the rhombohedral Mo6 Np1 Se8 (0001) surface (space group R-3, rhombohedral) was studied in ML-DFT (r2SCAN), where its work function equals 4.7 eV.
the monoclinic Ba1 Sb2 Zn2 (11-2) surface (space group P2₁/m, monoclinic) was studied in ML-r2SCAN+rVV10, where its work function equals 3.7 eV.
the orthorhombic Br5 C2 La4 (001) surface (space group Immm, orthorhombic) was studied in ML-r2SCAN+rVV10, where its work function equals 3.1 eV.
Within ML-DFT (r2SCAN), the (001) surface of HoCo2B2 (space group I4/mmm) is found to have a work function of 2.3 eV.
Within ML-DFT (r2SCAN), the (11-20) surface of Mn7Al7ZnNi43Ir (space group P31m) is found to have a work function of 4.5 eV.
Within ML-DFT (r2SCAN), the orthorhombic Hf1 Mo2 (111) surface (space group Fddd, orthorhombic) is found to have a work function of 3.8 eV.
the tetragonal Zr₄Sc₂H₃C₃ (111) surface (space group P4/nmm, tetragonal) was studied in ML-DFT (r2SCAN), where its work function equals 3.4 eV.
the tetragonal Mn1 Pt3 (221) surface (space group P4/mmm, tetragonal) was studied in ML-DFT (r2SCAN), where its work function equals 5.0 eV.